Estimated by a model fitted to DFT

Calculations on a vacancy on the silicon sublattice complexed with a cobalt interstitial defect in 3C-silicon carbide with surrogate DFT-HSE06 (remark: shallow levels aren't counted) yield a double donor level (1+/2+) above Ev of 0.03 eV.

Calculations on substitutional chromium complexed with substitutional phosphorus in cubic diamond (carbon) with ML-estimated DFT-HSE06 (remark: shallow levels aren't counted) yield an acceptor level (1−/0) above Ev of 4.16 eV.

With ML-DFT-HSE06, we obtain for a beryllium-for-gallium substitution complexed with a nitrogen-on-gallium antisite defect in gallium nitride (remark: shallow levels aren't counted) a donor level (0/1+) above Ev of 1.37 eV.

With ML-estimated DFT-HSE06, we obtain for Te on O's site next to a vacancy of Hf in HfO2 (space group Pca21) (remark: shallow levels aren't counted) a transition level (2−/0) above Ev of 2.6 eV.

Calculations on a carbon-for-oxygen substitution complexed with a gallium-for-magnesium substitution in magnesium oxide with surrogate DFT-HSE06 (remark: shallow levels aren't counted) yield an acceptor level (1−/0) above Ev of 3.73 eV.

Calculations on an arsenic-for-silicon substitution complexed with a copper interstitial defect in alpha-quartz silica (space group #154) with ML-DFT-HSE06 (remark: shallow levels aren't counted) yield a double donor level (1+/2+) above Ev of 2.25 eV.

With ML-estimated DFT-HSE06, we obtain for substitutional gold complexed with substitutional tin in silicon (remark: shallow levels aren't counted) a donor level (0/1+) above Ev of 0.26 eV.

With ML-DFT-HSE06, we obtain for a magnesium-for-aluminum substitution complexed with a phosphorus-for-aluminum substitution in α-alumina (space group #167) (remark: shallow levels aren't counted) a transition level (3−/1−) above Ev of 6.48 eV.

With surrogate DFT-HSE06, we obtain for an iodine-for-oxygen substitution complexed with a scandium-for-zirconium substitution in monoclinic zirconia (remark: shallow levels aren't counted) a transition level (2−/0) above Ev of 4.92 eV.

Calculations on a calcium-for-gallium substitution complexed with a magnesium-for-gallium substitution in monoclinic gallium oxide with ML-DFT-HSE06 (remark: shallow levels aren't counted) yield a double acceptor level (2−/1−) above Ev of 1.47 eV.

Calculations on an arsenic-for-oxygen substitution complexed with a tantalum-for-tin substitution in tetragonal rutile tin dioxide with surrogate DFT-HSE06 (remark: shallow levels aren't counted) yield a double donor level (1+/2+) above Ev of 1.5 eV.